formula	theory	remark	result
ZnSe/Al0.0625Ga0.9375As heterostructure (substrate: Al0.25Ga0.75As(001))	ML-HSE06+SOC	this method failed a lab check	conduction band offset ΔEc (positive if lower in ZnSe) -0.06 eV
GaAs0.125Sb0.875/Al0.75Ga0.25Sb heterostructure (substrate: InAs(001))	ML-HSE06+SOC	this method failed a lab check	conduction band offset ΔEc (positive if lower in GaAs0.125Sb0.875) 0.55 eV
Al0.3125Ga0.6875P/AlP on GaAs(001)	ML-HSE06+SOC	this method failed a lab check	conduction band offset ΔEc (positive if lower in Al0.3125Ga0.6875P) -0.28 eV
AlAs0.4375Sb0.5625/InAs0.3125P0.6875 on AlAs(001)	ML-HSE06+SOC	this method failed a lab check	conduction band offset ΔEc (positive if lower in AlAs0.4375Sb0.5625) -0.39 eV
Al0.875Ga0.125P0.125Sb0.875/In0.25Al0.75As0.75Sb0.25 heterostructure (substrate: AlSb(001))	ML-HSE06+SOC	this method failed a lab check	conduction band offset ΔEc (positive if lower in Al0.875Ga0.125P0.125Sb0.875) -0.31 eV
GaSb/In0.6875Ga0.3125As0.4375Sb0.5625 heterostructure (substrate: GaSb(110))	ML-HSE06+SOC	this method failed a lab check	conduction band offset ΔEc (positive if lower in GaSb) -0.53 eV
In0.125Al0.0625Ga0.8125As/In0.4375Ga0.5625Sb heterostructure (substrate: InP(110))	ML-HSE06+SOC	this method failed a lab check	conduction band offset ΔEc (positive if lower in In0.125Al0.0625Ga0.8125As) 0.43 eV
AlAs0.25P0.75/GaAs0.25P0.75 on AlAs0.4375P0.5625(001)	ML-HSE06+SOC	this method failed a lab check	conduction band offset ΔEc (positive if lower in AlAs0.25P0.75) 0.48 eV
InSb/In0.4375Al0.5625As heterostructure (substrate: In0.77Ga0.23P(110))	ML-HSE06+SOC	this method failed a lab check	conduction band offset ΔEc (positive if lower in InSb) 0.53 eV
ZnSe0.6875Te0.3125/Zn0.9375Mg0.0625S0.75Te0.25 on GaAs(001)	ML-HSE06+SOC	this method failed a lab check	conduction band offset ΔEc (positive if lower in ZnSe0.6875Te0.3125) -0.01 eV
InP0.875Sb0.125/GaAs0.5P0.5 heterostructure (substrate: GaAs(110))	ML-HSE06+SOC	this method failed a lab check	conduction band offset ΔEc (positive if lower in InP0.875Sb0.125) 0.45 eV
In0.1875Al0.8125As0.75P0.25/In0.1875Al0.8125As0.5P0.5 on In0.25Ga0.75As(001)	ML-HSE06+SOC	this method failed a lab check	conduction band offset ΔEc (positive if lower in In0.1875Al0.8125As0.75P0.25) -0.11 eV
In0.6875Al0.3125As0.0625Sb0.9375/In0.9375Ga0.0625As heterostructure (substrate: InP0.625Sb0.375(001))	ML-HSE06+SOC	this method failed a lab check	conduction band offset ΔEc (positive if lower in In0.6875Al0.3125As0.0625Sb0.9375) -1.05 eV
In0.5625Ga0.4375P/AlAs0.8125Sb0.1875 on Ge(110)	ML-HSE06+SOC	this method failed a lab check	conduction band offset ΔEc (positive if lower in In0.5625Ga0.4375P) -0.14 eV
Ge0.875Sn0.125/Si0.46875Ge0.46875Sn0.0625 heterostructure (substrate: InP(001))	ML-HSE06+SOC	this method failed a lab check	conduction band offset ΔEc (positive if lower in Ge0.875Sn0.125) 0.05 eV
Al0.25Ga0.75As/AlAs0.6875P0.3125 on InP(001)	ML-HSE06+SOC	this method failed a lab check	conduction band offset ΔEc (positive if lower in Al0.25Ga0.75As) 0.02 eV
In0.6875Al0.3125P/MgS0.25Se0.4375Te0.3125 heterostructure (substrate: InAs(001))	ML-HSE06+SOC	this method failed a lab check	conduction band offset ΔEc (positive if lower in In0.6875Al0.3125P) 0.56 eV
GaAs0.6875Sb0.3125/CdS0.6875Se0.3125 heterostructure (substrate: InP(001))	ML-HSE06+SOC	this method failed a lab check	conduction band offset ΔEc (positive if lower in GaAs0.6875Sb0.3125) -0.33 eV
In0.375Ga0.625As0.8125Sb0.1875/Ge heterostructure (substrate: Ge(110))	ML-HSE06+SOC	this method failed a lab check	conduction band offset ΔEc (positive if lower in In0.375Ga0.625As0.8125Sb0.1875) 0.20 eV
Al0.375Ga0.625As/Ge heterostructure (substrate: InP(001))	ML-HSE06+SOC	this method failed a lab check	conduction band offset ΔEc (positive if lower in Al0.375Ga0.625As) -0.38 eV
Hg0.6875Zn0.25Cd0.0625Te/CdTe heterostructure (substrate: Hg0.5Cd0.5Te(001))	ML-HSE06+SOC	this method failed a lab check	conduction band offset ΔEc (positive if lower in Hg0.6875Zn0.25Cd0.0625Te) 0.74 eV
ZnTe/Hg0.4375Mg0.5625Te heterostructure (substrate: CdTe(001))	ML-HSE06+SOC	this method failed a lab check	conduction band offset ΔEc (positive if lower in ZnTe) -0.45 eV
In0.5Ga0.5As/AlAs0.125Sb0.875 heterostructure (substrate: InP(001))	ML-HSE06+SOC	this method failed a lab check	conduction band offset ΔEc (positive if lower in In0.5Ga0.5As) 0.86 eV
CdS/Zn0.5Cd0.5S0.125Se0.125Te0.75 heterostructure (substrate: AlAs(001))	ML-HSE06+SOC	this method failed a lab check	conduction band offset ΔEc (positive if lower in CdS) 0.72 eV